Surrogate-model predictions

iron platinum (101)/PtCoO2(0001) junction
functional: ML-estimated r²SCAN+rVV10
work of separation: 4.9 J m-2